the Ti-Ag-Au compound TiAgAu2 (space group Amm2) was studied in ML-r²SCAN, where its Fermi velocity vF (rms) equals 4.30 ×10⁵ m/s.
Ca2Rh4Al3Cd (space group P-4m2) was studied in ML-r²SCAN, where its Fermi velocity vF (rms) equals 5.37 ×10⁵ m/s.
the cadmium indium oxide Cd4InO5 (space group I4/m) was studied in ML-r²SCAN, where its Fermi velocity vF (rms) equals 7.85 ×10⁵ m/s.
La2Ce3AcP6 (space group C2/m) was studied in ML-r²SCAN, where its Fermi velocity vF (rms) equals 2.10 ×10⁵ m/s.
Within ML-r²SCAN, Ga6Cu3Ni9Sb2Au4 (space group P3m1) is found to have a Fermi velocity vF (rms) of 5.90 ×10⁵ m/s.
the Sr-Pt-Ga compound Sr2PtGa10 (space group I4/mmm) was studied in ML-r²SCAN, where its Fermi velocity vF (rms) equals 7.86 ×10⁵ m/s.
Ca7Al4In2Ga4Ag2 (space group Fm-3m) was studied in ML-r²SCAN, where its Fermi velocity vF (rms) equals 3.78 ×10⁵ m/s.
Within ML-r²SCAN, the Hf-Pd-Au compound HfPdAu (space group I4mm) is found to have a Fermi velocity vF (rms) of 6.42 ×10⁵ m/s.